Estimates, from a fitted model

For each compound: ML-estimated energy gap [electronvolts]; ML-estimated bulk modulus [GPa]; ML-estimated atomic volume [Å³]; ML-estimated room-temperature thermal conductivity [W m⁻¹ K⁻¹]
TlHgS2 1.66, 27.3, 25.3, 0.70
S0.6O0.4 3.04, 8.4, 21.1, 3.3
Hf0.9Nb0.1Se2 0.82, 37.5, 24.4, 3.4
GaH2NO5 4.68, 36.3, 9.82, 2.0
Na0.97Ba0.03GaSi2O6 6.89, 121, 10.53, 5.4
AsB4Cu7GaO13 2.47, 96, 11.00, 1.8
LaCuBiSe3 0.91, 46.4, 25.5, 0.62
NaTa2PS10 1.95, 21.1, 23.4, 1.4
Cs0.6Tl3.4CdI6 2.71, 13.9, 39.6, 0.22
K2GeTeO6 (R3) 4.17, 70, 14.11, 3.4
Cs6P4Pb3Se16 1.94, 14.7, 33.4, 0.42
GeO1.98S0.02 4.67, 94, 11.78, 29
NdGaS2O 2.72, 93, 18.38, 1.8
BaY2Ni0.95Co0.05O5 2.21, 133, 13.58, 2.5
K2VAg0.85Cu0.15Te4 0.85, 16.1, 33.6, 0.63
In0.18CuGa0.82Te2 1.24, 48.8, 27.4, 3.9
CdIn1.96Ga0.04Se4 1.70, 34.5, 28.2, 1.8
Nd3NbAl2IrO12 2.28, 163, 12.21, 1.9
CuHgSiS4 1.93, 55, 20.5, 0.9
K4LiBrO6 2.96, 35.6, 15.98, 1.1
Mn2ZnO2Cu2Se2 1.66, 81, 14.84, 1.7
Sr0.995Eu0.005H0.12F1.88 9.26, 69, 15.99, 3.6
Mn2SnC10Cl1.96Br0.04O10 (P21/c) 3.57, 22.9, 17.91, 3.0
Ho6Sc3Nb2Ag3O20 3.30, 151, 12.87, 1.3
Sn0.93Sr0.07O 1.64, 34.5, 18.64, 2.9
Eu0.95Pr0.05VO4 3.22, 121, 13.91, 4.3
EuCe2Se4 1.49, 63, 26.9, 1.0
BaGe2Mn3Ga4O14 3.35, 113, 13.21, 2.5
BaTiSO6 (P312) 3.43, 69, 13.97, 2.6
Cu0.85Ag0.15TaAs2Se6 0.99, 29.4, 23.8, 1.2
Sr3CdI8 4.20, 19.2, 39.8, 0.49
SrIr4S8 1.14, 126, 17.45, 4.3